Machine-learning estimates, not calculations

When a silicon dopant on a zirconium site adjacent to interstitial chlorine (Si(Zr)–Cl(i)) in monoclinic ZrO2 [P21/c] is calculated with estimated HSE06, the association energy (energy released on pairing) for Si(Zr)[+] + Cl(i)[2+] ⇌ (Si(Zr)–Cl(i))[3+] is 0.82 eV.